# ML estimates (not first-principles results)

compound  symmetry  system  functional  remark  charge-state transition level (+1/0) referenced to the VBM [eV]
ordered Hf0.5Ti0.5O2  I4_1/a, No. 88  Nb-on-Hf substitution (Nb_Hf)  ML-HSE06  further charges may be stable  3.41
HfGeO4  I4_1md, No. 109  Ge antisite on the Hf site (Ge_Hf)  ML-DD-RSH-CAM  further charges may be stable  1.10
SiC  P63mc  P on Si's site  ML-HSE06  further charges may be stable  2.95
Cu2SiS3  Cmc2_1, No. 36  La-on-Cu substitution (La_Cu)  ML-r2SCAN with HSE06 band edges  further charges may be stable  1.43
Al2Ca3N4  C2/c, No. 15  La-on-Ca substitution (La_Ca)  ML-HSE06  further charges may be stable  3.43
Au3Ag3Sb4  I-43d, No. 220  Au interstitial (Au_i)  ML-r2SCAN with HSE06 band edges  further charges may be stable  0.71
Mg3YN3  P6_3/mmc, No. 194  Al-on-Mg substitution (Al_Mg)  ML-HSE06  further charges may be stable  2.65
Sr5Mo2N7  P-1  O on N's site  ML-r2SCAN with HSE06 band edges  further charges may be stable  1.61
Cu2S  P4_32_12, No. 96  H in an interstitial position (H_i)  ML-DD-RSH-CAM  further charges may be stable  0.69
SnMgRbCs  Amm2, No. 38  Cs interstitial (Cs_i)  ML-HSE06  further charges may be stable  0.63
Sc2S3O12  P2_1/c, No. 14  La-on-Sc substitution (La_Sc)  ML-HSE06  further charges may be stable  0.89
VSr3Sb3  P2_1/c, No. 14  vacancy on the Sb sublattice (v_Sb)  ML-r2SCAN with HSE06 band edges  further charges may be stable  0.74